Machine-learning estimates for possibly hypothetical materials.

| Compound | Theory | Density [g/cm³] |
|---|---|---|
| amorphous Ge20Sb8Al8Se64 | an ML model of a learned potential | 4.23 |
| Si<sub>0.68</sub>Mg<sub>0.32</sub>O<sub>x</sub>N<sub>y</sub> glass (N/(N+O) = 0.4) | an ML model of a learned potential | 2.75 |
| MgO-SiO<sub>2</sub>-Ta<sub>2</sub>O<sub>5</sub>-TiO<sub>2</sub> glass (40.2 mol% SiO<sub>2</sub>, 8.7 mol% Ta<sub>2</sub>O<sub>5</sub> and 6.5 mol% TiO<sub>2</sub>, balance MgO) | an ML model of a learned potential | 3.75 |
| SiO<sub>2</sub>-MgO-Al<sub>2</sub>O<sub>3</sub> glass (24.3 mol% MgO and 5.8 mol% Al<sub>2</sub>O<sub>3</sub>, balance SiO<sub>2</sub>) | an ML model of a learned potential | 2.40 |
| amorphous Si43Mg40Pd17 oxide | an ML model of a learned potential | 2.89 |
| As<sub>24</sub>Se<sub>24</sub>Si<sub>12</sub>Te<sub>40</sub> glass | an ML model of a learned potential | 4.55 |
| Ge<sub>30</sub>Se<sub>63</sub>Si<sub>7</sub> glass | an ML model of a learned potential | 4.01 |
| amorphous Ge37As12Te33Se18 | an ML model of a learned potential | 4.97 |